Estimates, from a fitted model

ML-estimated highest phonon frequency [cm⁻¹]:
Si4O3, 810
monoclinic Cl2 Cu1 I1 [P2$_1$/c, monoclinic], 330
Ba2 I1 O6 Rb1, 720
Pr$_3$Tl$_{0.99}$Zn$_{0.01}$, 120
C14Na10 [P21], 2000
Mn$_{0.44}$Fe$_{0.56}$CO$_3$, 1400
Ba$_{0.8}$Co$_{0.2}$O$_2$, 830
Na9As3Se2S10, 420
Co4 Mg9 S14 Se1, 390
Mg1 O2 Sr1, 510
Li2 Ni1 O8 Se2, 930
Fe1 S8 Ta4, 420
Yb$_{0.98}$Eu$_{0.02}$ClF, 350
C2 Li1 N2 S2, 2100
ScPdSi$_{0.3}$Ge$_{0.7}$, 330
B2 O11 Ti4, 1300
Ba2 Pd1 Pt4 S8, 380
F25 Hf3 K3 Ni2 Rb6, 560
orthorhombic F4 Mg1 O1 Sn1 [Pnma, orthorhombic], 780
C8 Cr1 N5 Se7 Sn3, 1900
lanthanum yttrium erbium oxide La0.9Y0.1ErO3, 630
LaRh, 140
HoVS4, 470
Al3 B4 S12 Sm1, 910
F3 O3 Rb1 S1 Te1, 1100
Li$_{1.81}$Mn$_3$Co$_{1.19}$O$_8$, 650
TaSiAs0.6Ge0.4, 430
SrVBiO5, 910
Rh1 Sb1 Se4, 270
Be3 F1 O5 P1, 1300
Cu1 Ga2 S4, 380
Co2 Ho6 S11, 360